These calculated values have been blurred a little, so none is exact

Task: estimate the approximate HSE06 result for the Al_Zr–Cl_O pair in monoclinic zirconium oxide.
Answer: complex binding energy (neutral defects, positive means attraction) 5.31 eV

Q: What does approximate HSE06 give for the C_O–Y_Hf pair in monoclinic hafnium dioxide?
A: The ε(+3/+2) − E_v is 2.57 eV.

Task: estimate the approximate HSE06 result for Y on Zr's site in HfZrO4 (Pc) (an ordered alloy) (remark: the host may rearrange around Y_Zr(+1)).
Answer: ε(+1/0) − E_v 0.42 eV

Q: What does approximate HSE06 give for the O_N–Sn_Ga pair in hexagonal gallium(III) nitride?
A: The complex binding energy (Fermi level at the conduction band minimum, positive means attraction) is 0.87 eV.

Task: estimate the approximate HSE06 result for the F_O–Zr_Ga pair in beta-gallia (C2/m).
Answer: complex binding energy (Fermi level at the host's own trapped hole's level, positive means attraction) -0.51 eV